| Formula | Symmetry | Functional | Hole mass [m_e] |
|---|---|---|---|
| Cs2SrHgF6 | P-31m | ML-r2SCAN | 4.3 |
| Li₂BeZn₅O₇ | No. 122 | ML-r2SCAN | 2.00 |
| MgAs₄ | No. 14 | ML-r2SCAN | 0.42 |
| LiTaOsSi | No. 216 | ML-r2SCAN | 0.56 |